Predictions of a model fitted to DFT for possibly hypothetical materials (not simulated directly):

Compound, Space group, Functional, Result
MgAg₁₄Sn, No. 123, ML-r2SCAN, elastic constant (C33) 117 GPa
MgGa₂Sb₂, No. 19, ML-r2SCAN, hole polaron binding 5 meV
LaYNiSi, R-3m, ML-r2SCAN, permittivity at 633 nm (ε2) 17
Li₃LaS₃, No. 148, ML-r2SCAN, hole mass (in the ab plane) 2.4 m_e
W₂Fe, No. 164, ML-r2SCAN, largest spin moment within a sphere 2.5 μB
B10H6Cl6N2Hg, P-4b2, ML-r²SCAN+rVV10 shifted to the HSE06 gap, efficiency of an ideal solar cell 0.5 μm thick by direct absorption 0 %
R3m InGaZnO₄(112̄0) covered by I4₁/amd TiO₂(112), -, ML-r²SCAN+rVV10, interface dipole 1.0 eV
MnIr3, Imm2, ML-r2SCAN, resistivity times mean free path along best axis 7 ×10⁻¹⁶ Ω m²
AgNb3Co8, Pmm2, ML-r2SCAN, elastic constant (C33) 314 GPa
Ba₃Al₂SO₉, No. 71, ML-r2SCAN, hole density of states mass 3.6 m_e
RbLuF₄, No. 88, ML-r2SCAN, elastic constant (C11) 98 GPa
Ba₅Ta₂O₉I₂, No. 194, ML-r2SCAN, gap slope with pressure 17 meV/GPa
SrTi₇VZnN₄, No. 71, ML-r2SCAN, magnetisation 0.01 T
K3Ce2I8, P-1, ML-r²SCAN+rVV10, magnetisation 0.03 T
Fdd2 Ba₃P₄(010) covered by I4/mmm In(001), -, ML-r²SCAN+rVV10, interface dipole 1.4 eV
Ca₂ZnSb₂O₈, No. 12, ML-r²SCAN+rVV10 shifted to the HSE06 gap, direct absorption at 589 nm 0 per μm